These calculated values have been blurred a little, so none is exact

Within approximate HSE06, Ga on As's site next to a vacancy of As in zinc-blende GaAs (remark: Ga_As–v_As(-3) can rearrange into a lower defect; Ga_As–v_As can rearrange into a lower defect) is found to have an energy of the -1/-3 transition below the conduction band bottom of 0.07 eV.
Within approximate HSE06, B on N's site next to B on N's site in h-BN (P63/mmc) is found to have a complex binding energy, B_N(0) + B_N(0) → B_N–B_N(0) of 3.17 eV.
Interstitial Ca atoms in charge state +2 in zinc-blende CdTe was studied in approximate HSE06, where its diffusion barrier (in all three dimensions) equals 1.22 eV.
Within approximate HSE06, one H atom in an interstitial position and an interstitial H atom side by side in low quartz (SiO2) (remark: H_i–H_i(+2) is lower with its parts further apart) is found to have a +2/0 level, VBM-referenced of 2.83 eV.
Within approximate HSE06, an interstitial H atom paired with N at a site normally held by O at nearest-neighbour distance in α-Al2O3 is found to have a binding energy (positive if they attract) (N_O(0) + H_i(+1) → N_O–H_i(+1)) of 0.28 eV.
Within approximate HSE06, a single F atom replacing O in the first coordination shell of Nb substituting for Hf in monoclinic HfO2 is found to have an energy gain upon F_O(+1) + Nb_Hf(-1) → F_O–Nb_Hf(0) of 0.75 eV.
A complex of the C vacancy and a missing C atom in 3C-SiC (F-43m) was studied in approximate HSE06, where its thermodynamic +2/+1 level above the valence band equals 1.32 eV.
Within approximate HSE06, the Be_Al-Hf_Al complex in wurtzite AlN (P63mc) is found to have a ε(0/-1) measured down from the conduction band edge of 0.29 eV.
A complex of substitutional Sn on the Ge sublattice and a H interstitial in germanium was studied in approximate HSE06, where its association energy for Sn_Ge(0) + H_i(+1) → Sn_Ge–H_i(+1) equals -0.1 eV.
Within approximate HSE06, the nearest-neighbour pair of a vacancy on the O sublattice and the La-on-Zr substitution in monoclinic ZrO2 is found to have a binding energy (attraction positive) for La_Zr(-1) + v_O(0) → La_Zr–v_O(-1) of 0.54 eV.
Mg on Ga's site next to a vacancy of N in wurtzite GaN (P63mc) was studied in approximate HSE06, where its binding energy associated with Mg_Ga(-1) + v_N(+1) → Mg_Ga–v_N(0) equals 1.06 eV.
Within approximate r2SCAN, Sn_Ti + V_Ti complex in hcp Ti is found to have an activation energy for migration (within the (0 0 1) plane) of 0.64 eV.
Within approximate HSE06, Si in place of one Hf atom next to substitutional Si on the Hf sublattice in Hf0.5Zr0.5O2 in hafnia's polar orthorhombic form, with Hf and Zr in alternate (001) planes (remark: the host may rearrange around Si_Hf–Si_Hf(+2)) is found to have a complex binding energy for total charge +2 of 0.84 eV.
A vacancy left by a missing Y atom in the first coordination shell of substitutional Ca on the Y site in bixbyite Y2O3 was studied in approximate HSE06 (remark: the host may rearrange around Ca_Y–v_Y(+1); the host may rearrange around Ca_Y–v_Y(0)), where its transition level above valence band (+1/0) equals 1.07 eV.
A complex of Sn in place of one In atom and a V_Ga vacancy in In0.5Ga0.5As, with In and Ga in alternate (001) planes (the real alloy is mostly random) was studied in approximate HSE06 (remark: Sn_In–v_Ga can rearrange into a lower defect; v_Ga can rearrange into a lower defect), where its binding energy of the complex formed via Sn_In(+1) + v_Ga(-2) → Sn_In–v_Ga(-1) equals 0.35 eV.
Within approximate HSE06, C on N's site next to Mg on Si's site in β-Si3N4 (P63/m) (remark: C_N–Mg_Si can rearrange into a lower defect) is found to have a binding energy (positive if they attract) (C_N(+1) + Mg_Si(-1) → C_N–Mg_Si(0)) of 0.83 eV.